{"compound": "Ce48Ga7Cu8Se", "space_group": "I4/mmm", "method": "ML-r²SCAN", "characteristic Debye temperature Θ [K]": 199}
{"compound": "Mo2TeSeS2", "space_group": "P3m1", "method": "ML-r2SCAN+rVV10", "characteristic Debye temperature Θ [K]": 287}
{"compound": "SiVO4", "space_group": "P21/c", "method": "ML-r²SCAN", "characteristic Debye temperature Θ [K]": 827}
{"compound": "Sc12N5O", "space_group": "C2/m", "method": "ML-r²SCAN", "characteristic Debye temperature Θ [K]": 498}
{"compound": "Sr-Pd-Mg-Zn compound Sr2Pd3MgZn4", "space_group": "P-4m2", "method": "ML-r²SCAN", "characteristic Debye temperature Θ [K]": 222}
{"compound": "NiHfO3 (nickel hafnium oxide)", "space_group": "Pmma", "method": "ML-r2SCAN+rVV10", "characteristic Debye temperature Θ [K]": 452}
{"compound": "ScSi2Al3", "space_group": "Cmmm", "method": "ML-r²SCAN", "characteristic Debye temperature Θ [K]": 545}
{"compound": "Sr-Ta-V-Ir compound Sr3Ta2V4Ir6", "space_group": "P2/m", "method": "ML-r²SCAN", "characteristic Debye temperature Θ [K]": 266}
{"compound": "mercuric chloride", "space_group": "I-42d", "method": "ML-r2SCAN+rVV10", "characteristic Debye temperature Θ [K]": 114}
{"compound": "Na4SnSe4 (sodium tin selenide)", "space_group": "P-421c", "method": "ML-r²SCAN", "characteristic Debye temperature Θ [K]": 190}
{"compound": "CaMgCu2Ga2", "space_group": "P-3m1", "method": "ML-r²SCAN", "characteristic Debye temperature Θ [K]": 363}
{"compound": "Ti2Ni2AlSb", "space_group": "I-42d", "method": "ML-r²SCAN", "characteristic Debye temperature Θ [K]": 485}
{"compound": "Nb4B4Ir3Pt2W", "space_group": "Cmm2", "method": "ML-r²SCAN", "characteristic Debye temperature Θ [K]": 445}
{"compound": "Cr2IrAl2B2 (chromium iridium aluminum boride)", "space_group": "Cmmm", "method": "ML-r²SCAN", "characteristic Debye temperature Θ [K]": 671}
{"compound": "Ba-Zn-Ni compound BaZn3Ni2", "space_group": "C2/m", "method": "ML-r2SCAN+rVV10", "characteristic Debye temperature Θ [K]": 223}
{"compound": "Ag2GeSe2S", "space_group": "Cmc21", "method": "ML-r²SCAN", "characteristic Debye temperature Θ [K]": 178}